Q: What does ML-r2SCAN+rVV10 give for a (110)-oriented surface of PbMg<sub>2</sub>O<sub>4</sub> (space group Imma)?
A: The VBM depth below vacuum is 6.10 eV.

Q: What does ML-DFT (r2SCAN) give for a (010)-oriented surface of Ag<sub>3</sub>SbSe<sub>4</sub> (space group Pmn2<sub>1</sub>)?
A: The VBM depth below vacuum is 5.45 eV.

Q: What does ML-r2SCAN+rVV10 give for a (100)-oriented surface of NbCu<sub>3</sub>Te<sub>4</sub> (space group P-43m)?
A: The VBM depth below vacuum is 4.57 eV.

Task: estimate the ML-r2SCAN+rVV10 result for a (10-10)-oriented surface of W<sub>8</sub>TaCsSe<sub>6</sub>S<sub>12</sub> (space group P6<sub>3</sub>/mmc).
Answer: VBM depth below vacuum 4.41 eV

Q: What does ML-DFT (r2SCAN) give for the (100) surface of Li3MgNbO5 (space group P-1)?
A: The VBM depth below vacuum is 5.87 eV.

Q: What does ML-r2SCAN+U give for the (210) surface of MgIr2O4 (space group Fd-3m)?
A: The VBM depth below vacuum is 4.60 eV.

Task: estimate the ML-DFT (r2SCAN) result for a (100)-oriented surface of Mn<sub>2</sub>TeF<sub>7</sub> (space group C2).
Answer: VBM depth below vacuum 6.40 eV

Q: What does ML-r2SCAN+rVV10 give for a (011)-oriented surface of CdFr<sub>2</sub>Se<sub>2</sub> (space group Ibam)?
A: The VBM depth below vacuum is 3.81 eV.

Q: What does ML-r2SCAN+rVV10 give for a (001)-oriented surface of As<sub>2</sub>O<sub>3</sub> (arsenic(III) oxide) (space group P2<sub>1</sub>/m)?
A: The VBM depth below vacuum is 6.28 eV.

Q: What does ML-DFT (r2SCAN) give for a (010)-oriented surface of TaO<sub>2</sub>F (tantalum dioxyfluoride) (space group Cc)?
A: The VBM depth below vacuum is 8.30 eV.

Q: What does ML-r2SCAN+rVV10 give for the (10-1) surface of GaBi3S6 (space group P21/m)?
A: The VBM depth below vacuum is 5.41 eV.

Task: estimate the ML-r2SCAN+rVV10 result for a (011)-oriented surface of Cu<sub>2</sub>SrSiSe<sub>4</sub> (space group P2<sub>1</sub>2<sub>1</sub>2).
Answer: VBM depth below vacuum 4.45 eV